# Surrogate-model predictions (not first-principles results)

Task: estimate the ML-r2SCAN result for K2CdPt2O6 (C2/m, No. 12).
Answer: ε(0) 9

Task: estimate the ML-r2SCAN+U, with HSE06's ε∞ result for Sc2WO6 (P42/mnm).
Answer: ε(0) 34

Task: estimate the ML-r2SCAN and r2SCAN+rVV10 result for Cd14SnSe16 (Cm, No. 8).
Answer: ε(0) 10

Task: estimate the ML-r2SCAN result for RbTlRe2O8 (P-1, No. 2).
Answer: ε(0) 8

Q: What does ML-r2SCAN and r2SCAN+rVV10 give for Rb2CdSnS4 (C2/c)?
A: The ε(0) is 9.

Task: estimate the ML-r2SCAN and PBEsol+U result for Ba3V2O3S4 (P63, No. 173).
Answer: ε(0) 14

Task: estimate the ML-r2SCAN and r2SCAN+rVV10 result for MgAl2Te3Se (P1, No. 1).
Answer: ε(0) 8

Q: What does ML-PBEsol+U give for SnF4 (Fdd2, No. 43)?
A: The ε(0) is 7.

Q: What does ML-r2SCAN give for Cs3AlO3 (C2/m, No. 12)?
A: The ε(0) is 11.

Task: estimate the ML-r2SCAN result for Li2Te5 (Pnma).
Answer: ε(0) 34

Q: What does ML-r2SCAN and r2SCAN+rVV10 give for Ba4OF6 (P-1, No. 2)?
A: The ε(0) is 8.

Task: estimate the ML-r2SCANh result for Bi2ZrGeO7 (Cm, No. 8).
Answer: ε(0) 34

Task: estimate the ML-r2SCAN result for BiAsO3 (Pna21, No. 33).
Answer: ε(0) 16

Q: What does ML-r2SCAN and r2SCAN+rVV10 give for LaBr3 (R-3, No. 148)?
A: The ε(0) is 8.

Q: What does ML-r2SCAN and r2SCAN+rVV10 give for ScTa4Sb3F38 (P213, No. 198)?
A: The ε(0) is 5.4.

Task: estimate the ML-r2SCAN and r2SCAN+rVV10 result for CsCrP2Se5S2 (C2, No. 5).
Answer: ε(0) 8

Task: estimate the ML-r2SCAN+U and HSE06 result for Sr2Bi3V3O14 (P-1, No. 2).
Answer: ε(0) 21

Q: What does ML-r2SCAN+rVV10 give for ZnSiAs2 (I-42d, No. 122)?
A: The ε(0) is 13.

Q: What does ML-r2SCAN give for Fr3MgH5 (I4/mcm)?
A: The ε(0) is 10.

Task: estimate the ML-r2SCAN and r2SCAN+rVV10 result for Ba8AgSb2ClO5 (P2).
Answer: ε(0) 20

Task: estimate the ML-r2SCAN result for ScTa3(PSe4)6 (R3).
Answer: ε(0) 10

Q: What does ML-r2SCAN and r2SCAN+rVV10 give for Zn2CdSeS2 (Cmc21, No. 36)?
A: The ε(0) is 9.

Task: estimate the ML-r2SCAN result for Ca4Tl6Te4SeO8 (I-43m).
Answer: ε(0) 25

Q: What does ML-r2SCAN+U and HSE06 give for FeTiSbO6 (P42nm, No. 102)?
A: The ε(0) is 26.

Task: estimate the ML-r2SCAN+U+rVV10 and HSE06 result for GaFe3I12 (P21212, No. 18).
Answer: ε(0) 7

Task: estimate the ML-HSE06 result for Yb2Ho3V5O20 (I41/amd, No. 141).
Answer: ε(0) 12

Q: What does ML-r2SCANh give for Sr3CdO4 (Cmmm, No. 65)?
A: The ε(0) is 20.

Q: What does ML-PBE0 give for K24Mo11O45 (P1, No. 1)?
A: The ε(0) is 7.

Task: estimate the ML-r2SCAN and r2SCAN+rVV10 result for Cd3PI3 (Pm).
Answer: ε(0) 9

Task: estimate the ML-r2SCAN+U and HSE06 result for AcTi3ZnCoSnO11 (P-1).
Answer: ε(0) 30

Task: estimate the ML-r2SCAN and HSE06 result for Sr2VO4F (C2/m, No. 12).
Answer: ε(0) 9

Task: estimate the ML-r2SCAN and HSE06 result for Ba2CuTi2O7 (P-421m, No. 113).
Answer: ε(0) 15